Estimates for ideal, clean interfaces

Compound; Functional; Remark; Work of separation [J/m^2]
C15 YPt2(110) with an orthorhombic Ru4Si3(001) overlayer; ML-estimated r2SCAN+rVV10; -; 4.2
P63/mmc Ti2GaN(0001) on Pm-3m VRh3(111); ML-estimated r2SCAN+rVV10; -; 5.4
cubic CoSi(100) with a cubic LaCd(100) overlayer; ML-estimated r2SCAN+rVV10; -; 3.1
WC-terminated ζ-Fe2N-structured W2C(110)/Zn(0001) interface; ML-estimated r2SCAN+rVV10; this method has passed no lab check, and failed one on pairs that react; 2.7
hexagonal Pt2Ge(10-10) with an orthorhombic CuTe(001) overlayer; ML-estimated r2SCAN+rVV10; -; 1
P63/mmc Ti(0001) on I4/mmm Ba2ZrO4(001); ML-estimated r2SCAN+rVV10; this method failed a lab check: work of separation; 1.5
tetragonal TeO2(100) with a tetragonal TiAl3(101) overlayer; ML-estimated r2SCAN+rVV10; this method failed a lab check: work of separation; 3.1
rutile RuO2(101) with a hexagonal Ru(10-10) overlayer; ML-estimated r2SCAN+rVV10; -; 3.5